Estimates, from a fitted model

For each compound: ML-estimated E_g [eV]; ML-estimated thermal conductivity k [W/(m K)]; ML-estimated static relative permittivity; ML-estimated bulk modulus [gigapascals]
Ti0.9Hf0.1SSe (P-3m1), 0.34 3.0 72 42.2
La1 Na1 O6 Zr2, 5.19 2.4 36.4 144
Si₀.₈Ga₀.₂, 0.70 18 15.0 84
B5 Cd1 Na3 O10, 3.31 2.2 6.5 48.8
As1 Hg1 Rb1 Se3, 1.83 0.43 13.8 18.6
Li₀.₀₄Na₁.₉₆SrGeS₄, 3.82 1.5 10.6 34.3
Cd1 Dy1 K1 Te3, 1.77 0.8 12.9 22.4
Al₀.₅₅In₀.₄₅N, 3.04 25 10.2 170
O9 P2 S1 Sr2 (P1̄), 7.19 2.0 8.4 68
Cd1 Li1 O3 Y1 (P6̄), 3.91 3.6 13.9 106
Cs1 Nd1 O3 Zn1 (Cmcm), 4.29 1.4 14.9 73
Zn4MgGa2Te8, 1.90 2.6 10.6 39.7
Y₀.₂Al₀.₈N (P6₃mc), 4.53 5.7 12.9 168
B1 Gd3 Mo1 O9 (P6₃), 3.47 1.7 16.6 117
Al1 Cr2 Se4, 1.08 2.2 11.3 68
AgI₀.₅F₀.₅, 2.26 0.37 12.2 38.8
AlCu0.01Ag0.99Te2, 2.21 1.2 8.9 44.7
H2 I17 Ta3, 1.54 0.76 7.0 9.7
Ba2 Ca1 N2, 1.41 1.4 31.2 46.9
Dy3 Se6 Yb1, 1.28 1.1 17.5 71
CdAl₁.₉₆Ga₀.₀₄S₄, 3.90 2.2 7.9 46.0
Bi₁.₉₅Sb₀.₀₅O₃ (R3̄c), 2.92 1.1 38.2 54
NaCrSe₀.₀₃Te₁.₉₇, 0.55 1.5 14.9 36.2
CdBr₁.₂Cl₀.₈, 5.00 1.3 8.7 22.3
Cd₃Sb₁.₇₄Bi₀.₂₆, 0.14 0.72 33.3 46.4
B3 Na1, 1.96 17 11.2 88
Ba₀.₀₂Sr₂.₉₈Bi₁.₀₆N₀.₉₇O₀.₀₅ (Pm3̄m), 0.87 1.4 25.9 49.8
CsI₀.₅P₀.₅O₂F₂, 4.63 0.57 6.5 18.0
YAs₀.₉₅ZnSb₀.₀₅O, 1.76 2.8 23.5 86
MoSb0.001Se1.999, 1.42 30 13.8 45.7
Bi₁.₈₄Ga₀.₁₆Te₃, 0.25 1.0 113 35.6
Mo₇.₆Pt₀.₄S₂₃, 1.38 6.3 9.3 30.8